| crystal | functional | interfacial energy γ [J m⁻²] |
|---|---|---|
| InP (001)/V$_3$Rh interface | ML-r2SCAN | 0.30 |
| CdS (0001)/ScIn$_3$ interface | ML-r2SCAN | -0.72 |